Machine-learned estimates follow: all values approximate what the named method would give, and none is a calculation or measurement. Some random noise has been added.

For the defect in Ge made by adding the Hf interstitial to a monovacancy with two Mg substituted in its first shell (remark: all defects neutral), ML-estimated DFT-HSE06 gives the incremental interstitial binding energy as 1.67 eV.
The ML-estimated DFT-HSE06 cumulative binding energy for a vacancy decorated with one Te and two Se on adjacent substitutional sites in germanium (Ge) (remark: all defects neutral) is 6.6 eV.
ML-estimated r2SCAN+rVV10 predicts the interfacial work of separation (both surfaces relaxed, impurity retained by the one that binds it more strongly) for Cu3Au(111) on fluorite-type CaF2(111) with 0.62 ML of S where the two meet (remark: this method failed a lab check: a work of adhesion's change between two substrates) to be about 0.2 J/m2.
Based on ML-estimated DFT-r2SCAN, the solute segregation energy (energy with the dopant at its preferred interface site less that with it in the semiconductor) for the Y5Ge3/Si(001) interface with As occupying one Si site (remark: an idealized interface) is estimated at -1.3 eV.
According to ML-estimated DFT-r2SCAN, the segregation energy (final minus initial energy as the dopant leaves the semiconductor interior for the best interface site) for the Pt interstitial where Al0.6Si0.4O1.7 meets Si(001) (remark: an idealized interface; a learned potential made the glass) equals -0.8 eV.
With exchange and correlation described by ML-estimated DFT-r2SCAN, the relaxed separation work (lower of the values for leaving the impurity on the film or on the substrate) for Rh(001) on A-type sesquioxide-type La2O3(0001) with 8.4e14 atoms/cm² of C between them (remark: not checked against measurements) is 1.3 J/m2.
The ML-estimated DFT-HSE06 value of the E_bind (positive means attraction) for neutral pair from neutral constituents for the strontium–vacancy pair (VGe–SrGe) in diamond-cubic Ge (Fd-3m) is 2.6 eV.
With ML-estimated DFT-HSE06, the trapping energy (energy released when the neutral cluster binds one more neutral interstitial) for an interstitial B atom added to the Se3V cluster in diamond cubic elemental silicon is 1.3 eV.
For CoAl(110) bonded to rock salt-type MgO(001) with a sheet density of 1.1e15 O atoms per cm² in between (remark: not checked against measurements), the relaxed work of adhesion at the ML-estimated DFT-r2SCAN level of theory is about 1.25 J/m2.
Note that the ML-estimated DFT-HSE06 binding energy for neutral defects (positive = bound) for a pair made of interstitial Pd and interstitial vanadium in rocksalt magnesium oxide is 2.8 eV.
With the ML-estimated DFT-HSE06 functional, the binding energy E_b (neutral defects, > 0 is attractive) for the (H(O) + F(i)) complex in θ-Al2O3 works out to 2.9 eV.
Property: binding energy E_b (> 0 is attractive) for neutral pair from neutral constituents; system: interstitial Co next to interstitial Ni in zinc-blende SiGe (F-43m, an ordered alloy); ML-estimated DFT-HSE06 value: 0.83 eV.
For Zr at an interstitial site located at the SiGe(001)/ScPt (relaxed from COD 1523662) boundary (remark: an idealized interface), ML-estimated DFT-r2SCAN gives the segregation energy per dopant atom as -1.3 eV.
Result for the (Vac$_\text{Si}$ + Al$_\text{Si}$) complex in zircon-type O$_4$SiZr, ML-estimated DFT-HSE06 level, complex binding energy (positive means attraction) for neutral pair from neutral constituents: 0.4 eV.
